* Na$_6$Mg$_2$O$_5$ (space group P4$_2$/mnm, no. 136): ML-r2SCAN ab-plane hole mass 8.8 m₀
* Li$_{16}$Ta$_{15}$SbO$_{48}$ (space group Cm, no. 8): ML-r2SCAN stiffness matrix element C$_{13}$ 81 GPa